ML estimates for real and hypothetical materials (not first-principles results)

Calculations on Ba2Se3TeBi4 (space group P-4m2) with ML-r²SCAN+rVV10 yield a reflectivity (633 nm) of 39.9 %.